Estimates for ideal, clean interfaces

- wurtzite-stannite Cu2MgSiSe4 (110) deposited on monoclinic HgCdO2 (100): ML-r2SCAN+rVV10 interfacial work of separation 0.8 J m-2
- hexagonal WB2 (0001) deposited on zinc-blende BeTe (111)A: ML-r2SCAN+rVV10 (remark: this method failed a lab check: work of separation) interfacial work of separation 2.4 J m-2
- Pb (111) on a MgGa2O4 (001) (spinel structure) substrate: ML-r2SCAN+rVV10 (remark: this method failed a lab check: a work of adhesion's change between two substrates) interfacial work of separation 0.4 J m-2
- L12 HfIr3 (100) deposited on rhombohedral LaCuO3 (01-12): ML-r2SCAN+rVV10 interfacial work of separation 6.2 J m-2
- Pm-3m Po(100) on P-3m1 SiTe2(01-11): ML-r2SCAN+rVV10 interfacial work of separation 0.4 J m-2
- orthorhombic Pd2B (110) deposited on fcc Cu (110): ML-r2SCAN+rVV10 interfacial work of separation 3.2 J m-2
- P42/mnm RuO2(100) on P63/mmc TlInS2(10-12): ML-r2SCAN+rVV10 (remark: this method failed a lab check: work of separation) interfacial work of separation 0.7 J m-2
- cubic ZrB12 (111) deposited on hexagonal Ti2GaC (0001): ML-r2SCAN+rVV10 interfacial work of separation 8.3 J m-2
- C2/m TaAs2(10-1) on Fm-3m InTe(100): ML-r2SCAN+rVV10 interfacial work of separation 0.7 J m-2
- P63/mmc Ti(10-10) on I-42d CuPN2(101): ML-r2SCAN+rVV10 (remark: this method failed a lab check: work of separation) interfacial work of separation 4.7 J m-2
- tetragonal Pd4Se (110) deposited on CsCl-type HoHg (100): ML-r2SCAN+rVV10 interfacial work of separation 4.3 J m-2
- CsCl-type NdCd (110) deposited on tetragonal Pd4Se (100): ML-r2SCAN+rVV10 interfacial work of separation 3.6 J m-2